Estimates, from a fitted model

# ML-estimated band gap [eV]; ML-estimated Debye temperature [K]; ML-estimated enthalpy of formation [eV/atom]; ML-estimated static relative permittivity
Fe1.977As0.0014P0.0126O3 is 2.20, 580, -1.71, 22.3
Ag2HfBa2Se5 is 1.48, 190, -1.44, 19.7
Cd3Se2.85Te0.15O10 is 4.32, 290, -1.18, 9.8
SnHf0.06Zr0.94Se3 (#62) is 0.98, 190, -1.07, 30.8
BiOCl0.63Br0.37 (#129) is 2.96, 190, -1.32, 44.9
Lu0.4Dy0.6VO4 is 3.63, 410, -3.16, 11.1
ZnEu2As2 is 0.81, 250, -1.16, 17.8
Al0.78In0.22As is 2.12, 350, -0.52, 11.0
Li0.55Cu0.032Ag0.368InTe2 is 1.18, 170, -0.52, 10.8
Zn2.95Hg0.05P2S8 is 3.05, 290, -0.64, 8.7
Ge0.23Sn0.77Sb2Te4 is 0.36, 170, -0.20, 302
Al0.8In0.2As is 2.15, 350, -0.53, 10.9
SmAs0.95V0.05O4 is 4.64, 430, -2.68, 11.1
Na1.6Rb0.4O is 3.26, 380, -1.39, 9.7
PH9InC3I3 is 2.82, 150, -0.13, 5.4
SmAg3S3 is 1.77, 200, -0.93, 15.7